Machine-learning estimates, not calculations

estimated r2SCAN+rVV10 gives monoclinic NdSe2(100) covered by tetragonal BaNb4O6(100) (remark: this method failed a lab check: work of separation) a work of separation of 1.9 J/m². estimated r2SCAN+rVV10 gives LiF(001) (rock salt type) covered by Cu(001) (remark: this method failed a lab check: a work of adhesion's change between two substrates) a work of separation of 0.4 J/m². estimated r2SCAN+rVV10 predicts that tetragonal Ba3SiO5(001) covered by rock-salt GdSb(100) (remark: this method failed a lab check: work of separation) has a work of separation of 0.8 J/m². estimated r2SCAN+rVV10 gives half-Heusler ZrCoBi(110) covered by rhombohedral Ni3Se2(01-12) (remark: this method failed a lab check: work of separation) a work of separation of 2.1 J/m². estimated r2SCAN+rVV10 gives orthorhombic MgGeN2(010) covered by β-In2S3(001) a work of separation of 1.3 J/m². estimated r2SCAN+rVV10 gives AlB2-type YSi2(10-11) covered by orthorhombic RuB2(110) a work of separation of 2.4 J/m². estimated r2SCAN+rVV10 gives Heusler Co2FeSi(100) covered by bcc Nb(111) a work of separation of 5 J/m². estimated r2SCAN+rVV10 gives RhSi(001) (FeSi type) covered by Cu3Au(111) (remark: this method has passed no lab check, and failed one on pairs that react) a work of separation of 2.7 J/m². estimated r2SCAN+rVV10 gives orthorhombic Ag2O3(010) covered by trigonal Ge2As2Te5(0001) a work of separation of 2.8 J/m². estimated r2SCAN+rVV10 predicts that tetragonal Cs2HgO2(101) covered by pyrite-type CuS2(100) (remark: this method failed a lab check: work of separation) has a work of separation of 0.3 J/m². estimated r2SCAN+rVV10 gives Fm-3m K2SnCl6(110) on Imma Ca3GeO(121) a work of separation of 1.5 J/m². estimated r2SCAN+rVV10 gives R-3m Bi(01-12) on Im-3m Na(110) a work of separation of 1 J/m². estimated r2SCAN+rVV10 gives hexagonal BaAg5(0001) covered by bcc Na(110) a work of separation of 1.1 J/m². estimated r2SCAN+rVV10 gives tetragonal TeO2(110) covered by cubic TiRu(111) (remark: this method failed a lab check: work of separation) a work of separation of 4.4 J/m². estimated r2SCAN+rVV10 predicts that cubic CeO2(111) covered by orthorhombic MgTi2O5(110) has a work of separation of 1.3 J/m². estimated r2SCAN+rVV10 gives orthorhombic Ba2ZnSb2(010) covered by cubic Ca3BiN(100) a work of separation of 0.8 J/m².